Predictions of a model fitted to DFT for known or invented materials (not first-principles results):

Crystal  Theory  Remark  Valence band step from the substrate to the film [eV]
cubic CaS (100)/tetragonal SnO2 (100) heterostructure  ML-r2SCAN+rVV10 with HSE06 band edges  -  2.56
P2/c InTaO4(110) on P4/nmm Bi2OS2(001), fit 2  ML-r2SCAN+rVV10 with HSE06 band edges  -  -2.33
orthorhombic CoAsS (010)/tetragonal BaTiO3 (210) heterostructure  ML-r2SCAN+rVV10 with HSE06 band edges  -  1.13
tetragonal BAsO4 (100)/cubic CaTe (100) heterostructure  ML-r2SCAN+rVV10 with HSE06 band edges  -  -6.09
orthorhombic YAlO3 (100)/cubic SrTiO3 (110) heterostructure, lattice match 3  ML-r2SCAN+rVV10 with HSE06 band edges  -  -0.48
Fm-3m BaO(100) on I-42d CuGaSe2(110)  ML-r2SCAN+rVV10 with HSE06 band edges  -  -0.74
rhombohedral B6O (10-11)/cubic CdSe (100) heterostructure  ML-r2SCAN+rVV10 with HSE06 band edges  -  0.10
Fddd BaAu2P4(001) on Pmc21 AlInN2(100) [wurtzite (11-20)]  ML-r2SCAN+rVV10 with HSE06 band edges  -  1.49
cubic TlCl (100)/hexagonal PbI2 (0001) [4H polytype] heterostructure  ML-r2SCAN+rVV10 with HSE06 band edges  -  1.39
Fm-3m Xe(110) on P-4m2 Si3Ge(112) [diamond structure (110)]  ML-r2SCAN+rVV10 with HSE06 band edges  -  -3.09
rhombohedral KBiS2 (10-14)/rhombohedral RbLuS2 (0001) heterostructure  ML-r2SCAN+rVV10 with HSE06 band edges  -  -1.50
cubic PbTiO3 (100)/rhombohedral La4Ti3O12 (01-12) heterostructure  ML-r2SCAN+rVV10 with HSE06 band edges  -  0.71
cubic LiZnN (110)/orthorhombic RuGa2 (111) heterostructure  ML-r2SCAN+rVV10 with HSE06 band edges  -  -1.64
hexagonal BeO (11-20)/cubic SiGe (110) heterostructure  ML-r2SCAN+rVV10 with HSE06 band edges  -  -4.67
SiO2 (101) (P43212)/monoclinic Gd3BiO3 (100) heterostructure  ML-r2SCAN+rVV10 with HSE06 band edges  4f levels left out  -5.69
P-3m1 MgBr2(0001) on P-3m1 Ba3MgNb2O9(01-11)  ML-r2SCAN+rVV10 with HSE06 band edges  -  -1.10
tetragonal TmOI (001)/monoclinic As2Te3 (001) heterostructure  ML-r2SCAN+rVV10 with HSE06 band edges  4f levels left out  -1.88
cubic KF (100)/cubic C (111) heterostructure, lattice match 2  ML-r2SCAN+rVV10 with HSE06 band edges  -  -0.65
cubic ZnSe (100)/hexagonal InN (11-20) heterostructure  ML-r2SCAN+rVV10 with HSE06 band edges  -  -0.01
P4/nmm SmSF(001) on I-42m Cu2ZnGeS4(001)  ML-r2SCAN+rVV10 with HSE06 band edges  4f levels left out  -1.54
cubic In2O3 (100)/orthorhombic Ag3PS4 (100) heterostructure  ML-r2SCAN+rVV10 with HSE06 band edges  -  -1.54
rhombohedral PrAlO3 (0001)/cubic PbSe (100) heterostructure  ML-r2SCAN+rVV10 with HSE06 band edges  4f levels left out  -3.30
C2/c Lu2SiO5(20-1) on Fm-3m CaF2(110)  ML-r2SCAN+rVV10 with HSE06 band edges  -  2.97
cubic BaF2 (110)/hexagonal BN (0001) heterostructure  ML-r2SCAN+rVV10 with HSE06 band edges  -  -1.72